Crystal; Symmetry; Case; Functional; Energy to exchange two nearby atoms [eV]
AlPO4; Pm, No. 6; P–O antisite pair, charge: 0; ML-DFT-r2SCAN; 8.5
Pd2SnSi; Pmn21; Si and Sn on each other's sites, charge: 0; ML-DFT-r2SCAN; 0.4
Sc3Zn2Al; P4/mmm, No. 123; Zn–Al antisite pair, charge: 0; ML-DFT-r2SCAN; 0.1
KIn4FeSb5; P-43m, No. 215; In–Fe antisite pair, charge: 0; ML-DFT-r2SCAN; 0.2
ScCu; Pm-3m, No. 221; Cu–Sc antisite pair, charge: 0; ML-DFT-r2SCAN; 2.0
AuP; I4mm; P and Au on each other's sites, charge: 0; ML-DFT-r2SCAN; 2.3
Si3N4; R3, No. 146; Si–N antisite pair, charge: 0; ML-DFT-r2SCAN; 10.3
CuAlSe2; I-42d, No. 122; Cu–Al antisite pair, charge: 0; ML-DFT-r2SCAN; 1.3
Co2ZnB; C2/m; B and Zn on each other's sites, charge: 0; ML-DFT-r2SCAN; 2.0
LaRu2Pd2; I4/mmm, No. 139; Pd–Ru antisite pair, charge: 0; ML-DFT-r2SCAN; 0.1
ScP3O6; R-3m, No. 166; P–Sc antisite pair, charge: 0; ML-r2SCAN+rVV10; 3.1
ordered Zr0.0625Ti0.9375N; Im-3m, No. 229; Ti–Zr antisite pair, charge: 0; ML-DFT-r2SCAN; -0.3
RaSr3Ti4O12; I4mm, No. 107; Ra–Sr antisite pair, charge: 0; ML-DFT-r2SCAN; -0.1
LaRu2; Fd-3m, No. 227; La–Ru antisite pair, charge: 0; ML-DFT-r2SCAN; 2.3
GeTe; Pm, No. 6; Ge–Te antisite pair, charge: 0; ML-r2SCAN+rVV10; 1.2
Ca3Al9GaO18; R3, No. 146; Al–Ca antisite pair, charge: 0; ML-DFT-r2SCAN; 2.9
CoRhSb2; Pnnm, No. 58; Rh–Co antisite pair, charge: 0; ML-DFT-r2SCAN; 0.5
UTeS; Pnma, No. 62; Te–U antisite pair, charge: 0; ML-DFT-r2SCAN; 4.7
Hf4ON3; Pm-3m, No. 221; N–O antisite pair, charge: 0; ML-DFT-r2SCAN; -0.4
Sc4ZrIr5; P4/mmm, No. 123; Zr–Ir antisite pair, charge: 0; ML-DFT-r2SCAN; 2.6
HfOS; P2_13, No. 198; O–S antisite pair, charge: 0; ML-DFT-r2SCAN; 2.8
Sn11Al18P3; P1; P and Al on each other's sites, charge: 0; ML-DFT-r2SCAN; 2.0
NbAgSi; Pmma, No. 51; Nb–Ag antisite pair, charge: 0; ML-DFT-r2SCAN; 2.2
LaAgZn2Al; Imm2, No. 44; Ag–Al antisite pair, charge: 0; ML-DFT-r2SCAN; -0.1
Mg3Al6Zn9Pd4Au14; R-3m, No. 166; Mg–Zn antisite pair, charge: 0; ML-DFT-r2SCAN; -0.1
YRu2B2; I4/mmm, No. 139; Ru–Y antisite pair, charge: 0; ML-DFT-r2SCAN; 5.8
CoFe4Pt5; P4/mmm, No. 123; Fe–Co antisite pair, charge: 0; ML-DFT-r2SCAN; 0.3
ordered W0.5Mo0.5Cr; P4/mmm, No. 123; W–Mo antisite pair, charge: 0; ML-DFT-r2SCAN; -0.2
Sr3Bi2Te6; R-3m, No. 166; Bi–Sr antisite pair, charge: 0; ML-r2SCAN+rVV10; 0.4
Hf5Ti2N8; C2/m, No. 12; Hf–Ti antisite pair, charge: 0; ML-DFT-r2SCAN; -0.3
Y3WSi7; Cmcm, No. 63; W–Y antisite pair, charge: 0; ML-DFT-r2SCAN; 3.0
ordered Hf0.25Zr0.75Pd; Pm, No. 6; Pd–Zr antisite pair, charge: 0; ML-DFT-r2SCAN; 1.6